Predictions of a model fitted to DFT for materials that may not exist (not simulated directly)

Crystal; Method; Remark; Result
amorphous NbTaO5 on GaN; ML-r²SCAN with hybrid band edges; "a learned potential made the glass; this method failed a lab check"; barrier height for electrons going from GaN to NbTaO₅ 0.89 eV
amorphous P0.5Si0.5O1.64N0.41 on monolayer MoTe2; ML-r²SCAN with hybrid band edges; "a learned potential made the glass; this method failed a lab check"; barrier height for electrons going from MoTe₂ to P₀.₅Si₀.₅O₁.₆₄N₀.₄₁ 2.28 eV
Ga₂AsP channel with an amorphous Hf₀.₈Sr₀.₂O₁.₁N₀.₄₇ dielectric; ML-r²SCAN with hybrid band edges; "a learned potential made the glass; this method failed a lab check"; barrier height for electrons going from Ga₂AsP to Hf₀.₈Sr₀.₂O₁.₁N₀.₄₇ 1.22 eV
3C-SiC channel with an amorphous Ti₀.₈Si₀.₂O₂ dielectric; ML-r²SCAN with hybrid band edges; "a learned potential made the glass; this method failed a lab check"; barrier height for electrons going from 3C-SiC to Ti₀.₈Si₀.₂O₂ 1.08 eV
4H-SiC channel with an amorphous Ga₀.₅Si₀.₅O₁.₀₇N₀.₄₆ dielectric; ML-r²SCAN with hybrid band edges; "a learned potential made the glass; this method failed a lab check"; barrier height for electrons going from 4H-SiC to Ga₀.₅Si₀.₅O₁.₀₇N₀.₄₆ 0.42 eV
amorphous In2Be2O5 on 4H-SiC; ML-r²SCAN with hybrid band edges; "a learned potential made the glass; this method failed a lab check"; barrier height for electrons going from 4H-SiC to In₂Be₂O₅ -1.46 eV
GaN channel with an amorphous Nb₂Zr₂O₉ dielectric; ML-r²SCAN with hybrid band edges; "a learned potential made the glass; this method failed a lab check"; barrier height for electrons going from GaN to Nb₂Zr₂O₉ 0.92 eV
amorphous La0.6P0.4O0.91N0.39 on GaN; ML-r²SCAN with hybrid band edges; "a learned potential made the glass; this method failed a lab check"; barrier height for electrons going from GaN to La₀.₆P₀.₄O₀.₉₁N₀.₃₉ 1.94 eV
InAlAs₂ channel with an amorphous Zr₀.₆Zn₀.₄O₁.₆ dielectric; ML-r²SCAN with hybrid band edges; "a learned potential made the glass; this method failed a lab check"; barrier height for electrons going from InAlAs₂ to Zr₀.₆Zn₀.₄O₁.₆ 1.18 eV
amorphous Ge0.5Ta0.5O1.93N0.21 on Ge; ML-r²SCAN with hybrid band edges; "a learned potential made the glass; this method failed a lab check"; barrier height for electrons going from Ge to Ge₀.₅Ta₀.₅O₁.₉₃N₀.₂₁ 1.66 eV
amorphous Ta0.9La0.1O2.4 on GaSb; ML-r²SCAN with hybrid band edges; "a learned potential made the glass; this method failed a lab check"; barrier height for electrons going from GaSb to Ta₀.₉La₀.₁O₂.₄ 1.39 eV
4H-SiC channel with an amorphous Ga₀.₆Nb₀.₄O₁.₉ dielectric; ML-r²SCAN with hybrid band edges; "a learned potential made the glass; this method failed a lab check"; barrier height for electrons going from 4H-SiC to Ga₀.₆Nb₀.₄O₁.₉ 0.03 eV